| Formula | Symmetry | Case | Method | Ionisation energy [eV] |
|---|---|---|---|---|
| CrAlNiLi<sub>2</sub>O<sub>5</sub> (10-14) | R3m | from the bulk band edges | ML-HSE06 | 5.45 |
| Fe<sub>2</sub>Se<sub>3</sub> (001) | Cmc2<sub>1</sub> | from the bulk band edges | ML-r2SCAN | 5.95 |
| SrZn<sub>3</sub>C<sub>4</sub>O<sub>12</sub> (10-11) | R32 | from the bulk band edges | ML-HSE06 | 7.53 |
| Sc<sub>2</sub>O<sub>3</sub> (010) | Cc | from the bulk band edges | ML-r2SCAN+rVV10 | 5.98 |
| GdHS | P-6m2 | (21-30) surface, from the bulk band edges | ML-r2SCAN | 4.87 |
| RbB<sub>2</sub>IrO<sub>6</sub> (100) | P2<sub>1</sub>/c | from the bulk band edges | ML-r2SCAN | 5.06 |
| AuRb (100) | Pm-3m | from the bulk band edges | ML-HSE06 | 4.22 |
| CuLaO<sub>2</sub> (01-12) | R-3m | from the bulk band edges | ML-HSE06 | 5.19 |